Machine-learning estimates, not calculations

Compound  Space group  System  Theory  Result
corundum (Al2O3)  -  Na on the Al site adjacent to interstitial H  ML-HSE  pairing energy ((Na(Al)-H(i))^× formed from Na(Al)′ + H(i)^•, positive if bound) 1.3 eV
ZnO  -  C on the O site adjacent to Si on the Zn site  surrogate HSE  pairing energy (Fermi energy at mid-gap, positive if bound) 0.95 eV
diamond cubic Si  Fd-3m  Pt on Si's site next to interstitial Cu  ML-HSE  pairing energy ((Pt(Si)-Cu(i))^• formed from Pt(Si)^× + Cu(i)^•, positive if bound) 0.49 eV
zircon-type HfSiO4  -  Be on the Si site adjacent to In on the Si site  surrogate HSE  pairing energy (neutral pair from neutral constituents, positive if bound) 1.22 eV
cubic Y2O3  Ia-3  Sr on Y's site next to a vacancy of Y  ML-predicted HSE  pairing energy ((Sr(Y)-Va(Y))′′′′ formed from Sr(Y)′ + Va(Y)′′′, positive if bound) -0.69 eV
4H-SiC  P63mc, #186  S on the C site adjacent to interstitial Cl  surrogate HSE  pairing energy (Fermi energy at the valence band edge, positive if bound) -1.15 eV
GaP  -  Ti on the Ga site adjacent to interstitial Mn  ML-predicted HSE  pairing energy ((Ti(Ga)-Mn(i))^•• formed from Ti(Ga)^• + Mn(i)^•, positive if bound) 0.13 eV
wurtzite AlN  P63mc  La on Al's site next to interstitial C  ML-HSE  pairing energy ((La(Al)-C(i))′ formed from La(Al)^× + C(i)′, positive if bound) 0.71 eV
monoclinic HfO2  -  Nb on the Hf site adjacent to Ta on the Hf site  ML-estimated HSE  pairing energy (Fermi energy at mid-gap, positive if bound) -0.15 eV
2H-MoS2  P63/mmc  Be on Mo's site next to P on S's site  ML-predicted HSE  pairing energy (neutral pair from neutral constituents, positive if bound) 1.36 eV
ZnGaInO4  P2/m, #10  Ca on the Zn site adjacent to W on the Ga site, ordered alloy  ML-HSE  pairing energy ((Ca(Zn)-W(Ga))^•• formed from Ca(Zn)^× + W(Ga)^••, positive if bound) 0.1 eV
CuAu-I ordered GaInAs2  P-4m2, #115  Ag on the In site adjacent to Sc on the Ga site, ordered alloy  surrogate HSE  pairing energy ((Ag(In)-Sc(Ga))^× formed from Ag(In)^× + Sc(Ga)^×, positive if bound) 0.05 eV
β-Si3N4  P63/m  Na on Si's site next to Zr on Si's site  ML-HSE  pairing energy ((Na(Si)-Zr(Si))^• formed from Na(Si)^• + Zr(Si)^×, positive if bound) 0.58 eV
α-quartz SiO2  P3221  As on O's site next to interstitial O  surrogate HSE  pairing energy ((As(O)-O(i))′ formed from As(O)′ + O(i)^×, positive if bound) 3.5 eV
baddeleyite (ZrO2)  -  Li on the Zr site adjacent to Mg on the Zr site  estimated HSE  pairing energy ((Li(Zr)-Mg(Zr))′′′ formed from Li(Zr)′ + Mg(Zr)′′, positive if bound) 0.42 eV
rutile TiO2  P42/mnm  As on Ti's site next to a vacancy of Ti  ML-HSE  pairing energy ((As(Ti)-Va(Ti))′′′ formed from As(Ti)^• + Va(Ti)′′′′, positive if bound) 0.45 eV
wurtzite GaN  P63mc  Nb on Ga's site next to Ti on Ga's site  ML-estimated HSE  pairing energy (neutral pair from neutral constituents, positive if bound) 0.4 eV
CaF2  Fm-3m, #225  Ga on the Ca site adjacent to Ti on the Ca site  ML-HSE  pairing energy (neutral pair from neutral constituents, positive if bound) 0.78 eV
ZrHfO4  Pc, #7  Zn on the Zr site adjacent to a vacant O site, ordered alloy  ML-HSE  pairing energy (neutral pair from neutral constituents, positive if bound) 7.07 eV
2H-WSe2  -  Cl on the Se site adjacent to Si on the Se site  surrogate HSE  pairing energy (Fermi energy at mid-gap, positive if bound) 0.7 eV
h-BN  P63/mmc, #194  Se on the N site adjacent to Ti on the B site  ML-predicted HSE  pairing energy (Fermi energy at the conduction band edge, positive if bound) 1.58 eV
2H-WS2  -  Ti on the W site adjacent to a S interstitial  ML-estimated HSE  pairing energy ((Ti(W)-S(i))′′ formed from Ti(W)′′ + S(i)^×, positive if bound) 0.48 eV
zincblende SiGe  F-43m, #216  Pt on the Si site adjacent to Sn on the Ge site, ordered alloy  surrogate HSE  pairing energy ((Pt(Si)-Sn(Ge))′ formed from Pt(Si)′ + Sn(Ge)^×, positive if bound) 0.2 eV
Ge  -  Bi-vacancy complex  ML-HSE  pairing energy (Fermi energy at the conduction band edge, positive if bound) 1.75 eV
bixbyite In2O3  Ia-3  S on O's site next to interstitial O  ML-predicted HSE  pairing energy ((S(O)-O(i))^••••• formed from S(O)^•••• + O(i)^•, positive if bound) 2.06 eV
β-Ga2O3  C2/m  Ti on Ga's site next to interstitial Cu  estimated HSE  pairing energy ((Ti(Ga)-Cu(i))′ formed from Ti(Ga)^× + Cu(i)′, positive if bound) 0.26 eV
argutite (GeO2)  -  S on the O site adjacent to interstitial K  ML-predicted HSE  pairing energy (Fermi energy at mid-gap, positive if bound) 0.13 eV
C  Fd-3m  Pt on C's site next to interstitial Cu  surrogate HSE  pairing energy ((Pt(C)-Cu(i))′ formed from Pt(C)′ + Cu(i)^×, positive if bound) 3.24 eV
cuprite Cu2O  -  vacant O site adjacent to interstitial F  ML-predicted HSE  pairing energy (neutral pair from neutral constituents, positive if bound) 0.94 eV
A-type La2O3  -  Mo on the La site adjacent to an O interstitial  surrogate HSE  pairing energy (Fermi energy at mid-gap, positive if bound) 1 eV
cubic CeO2  -  Zn on the Ce site adjacent to interstitial K  ML-estimated HSE  pairing energy ((Zn(Ce)-K(i))^•• formed from Zn(Ce)^• + K(i)^•, positive if bound) 0.69 eV
antiferrodistortive TiSrO3  -  C on the O site adjacent to F on the O site  estimated HSE  pairing energy ((C(O)-F(O))^• formed from C(O)^× + F(O)^•, positive if bound) 0.04 eV